# Predictions of a model fitted to DFT for real and hypothetical materials

We ran ML-r²SCAN with hybrid band edges on amorphous La<sub>0.8</sub>Tm<sub>0.2</sub>O<sub>1.5</sub> in contact with 4H-SiC (remark: a learned potential made the glass; this method failed a lab check; 4f levels left out) and found that its conduction band offset (La<sub>0.8</sub>Tm<sub>0.2</sub>O<sub>1.5</sub> relative to 4H-SiC) is 0.05 eV.
We ran ML-r²SCAN+rVV10 on Nb<sub>3</sub>MoSe<sub>2</sub>S<sub>6</sub> (No. 44) and found that its shear modulus of elasticity is 30.8 GPa.
When the La<sub>4</sub>BSe<sub>3</sub>(11-26) surface (No. 166) is calculated with ML-DFT (r2SCAN), the workfunction is 2.53 eV.
When a neutral vacancy on the Mo sublattice in TiMoSi<sub>2</sub> (No. 62) (Mo-rich limit) is calculated with ML-DFT (r2SCAN), the formation enthalpy is 2.39 eV.
We ran ML-r²SCAN+rVV10 on glassy (SiO<sub>2</sub>)<sub>0.611</sub>(B<sub>2</sub>O<sub>3</sub>)<sub>0.257</sub>(Li<sub>2</sub>O)<sub>0.132</sub> (remark: a learned potential made the glass) and found that its per-atom formation energy is -2.75 eV per atom.
We ran ML-HSE06 on a learned potential's paths on Ca<sub>i</sub> migration in CaTeO<sub>4</sub> (No. 88) (ion charge: 2, path: the easiest) and found that its migration barrier is 0.73 eV.
When amorphous Co50Al21Si20La9 oxide is calculated with ML-r²SCAN with HSE06's shift (remark: a learned potential made the glass; this method failed a lab check), the predicted E<sub>g</sub> (Tauc) is 4.33 eV.
When Mg and Hf on each other's sites in Mg2Hf3O8 (P63mc) (charge: 0) is calculated with ML-DFT (r2SCAN), the E<sub>f</sub> (close antisite pair) is 0.44 eV.
We ran ML-r²SCAN+rVV10 on BaIn(ZrF<sub>4</sub>)F<sub>2</sub> (No. 1) and found that its effective mass of electrons is 1.88 m_e.
We ran ML-DFT (r2SCAN) on Sr3N (P6322) and found that its ρ(300 K) is 22.5 uOhm cm.
When 1L arsenene/Cr(100) is calculated with ML-r²SCAN+rVV10 with HSE06 band edges (remark: this method failed a lab check), the Schottky barrier to the conduction band is 1.20 eV.
When the RbH(221) surface (No. 221) is calculated with ML-r²SCAN+rVV10, the VBM depth below vacuum is 3.36 eV.
We ran ML-r²SCAN+rVV10 on pentahydrite (MgSO<sub>4</sub>·5H<sub>2</sub>O) and found that its shear modulus of elasticity is 17.3 GPa.
We ran ML-RPBE on the TiPd<sub>3</sub>Si<sub>2</sub>(11-3) surface (No. 12) and found that its hydrogen adsorption energy calculated with the RPBE functional is -0.33 eV.
When Os3Y on amorphous SiO2 is calculated with ML-DFT (r2SCAN) (remark: a learned potential made the glass; this method failed a lab check), the eWF is 3.45 eV.
When 1L ZrSe<sub>3</sub>/Bi(0001) is calculated with ML-r²SCAN+rVV10, the W<sub>ad</sub> (unrelaxed) is 0.49 J/m^2.